1. Ni2Pd6Te (C2/m): ML-DFT-r2SCAN vF,rms 3.01 ×10⁵ m/s
2. Ag2Bi2Te3Se (C2): ML-r2SCAN+rVV10 E_ZPE 15.6 meV/atom